A neutral O vacancy in CaPoO3 [Pnma] (O-rich) was studied in ML-DFT-r2SCAN, where its defect formation energy equals 3.2 eV.
A neutral Ta vacancy in TaZr5 [Cm] (Ta-rich) was studied in ML-DFT-r2SCAN, where its defect formation energy equals 2.0 eV.
A neutral In vacancy in In4P6N12Se [Cm] (In-rich) was studied in ML-DFT-r2SCAN, where its defect formation energy equals -0.5 eV.
A neutral N vacancy in YSm5N4 [R-3m] (N-rich) was studied in ML-DFT-r2SCAN, where its defect formation energy equals 4.0 eV.
A neutral Sr vacancy in Ag3SrP2 [C2/m] (Sr-rich) was studied in ML-DFT-r2SCAN, where its defect formation energy equals 3.8 eV.
A neutral Te vacancy in Al2Te [Cmcm] (Te-rich) was studied in ML-r2SCAN+rVV10, where its defect formation energy equals 2.4 eV.
Within ML-r2SCAN+U, a neutral Cu vacancy in CuHf15O32 [P1] (Cu-rich) is found to have a defect formation energy of 4.9 eV.
Within ML-DFT-r2SCAN, a neutral La vacancy in LaRu2As2 [I4/mmm] (La-rich) is found to have a defect formation energy of 3.6 eV.
Within ML-DFT-r2SCAN, a neutral Cu vacancy in GaCuRhHf [F-43m] (Cu-rich) is found to have a defect formation energy of 0.2 eV.
A neutral O vacancy in Ti3Sn2O8 [C2/m] (O-rich) was studied in ML-DFT-r2SCAN, where its defect formation energy equals 4.9 eV.
Within ML-DFT-r2SCAN, a neutral Pt vacancy in PtY4Te [Pnma] (Pt-rich) is found to have a defect formation energy of 3.7 eV.
Within ML-DFT-PBEsol, a neutral O vacancy in Ag2Cu2AsO6 [C2/m] (O-rich) is found to have a defect formation energy of 1.3 eV.
Within ML-r2SCAN+rVV10, a neutral Er vacancy in RhEr2Ge3 [P6_3/mmc] (Er-rich) is found to have a defect formation energy of 4.1 eV.
Within ML-r2SCAN+rVV10, a neutral Te vacancy in PbSb4Te4 [P-3m1] (Te-rich) is found to have a defect formation energy of 1.7 eV.
A neutral In vacancy in In2Sr2O5 [Pbam] (In-rich) was studied in ML-DFT-r2SCAN, where its defect formation energy equals 6.8 eV.
A neutral Mg vacancy in Mg2CuN2 [I4/mmm] (Mg-rich) was studied in ML-r2SCAN+rVV10, where its defect formation energy equals 4.4 eV.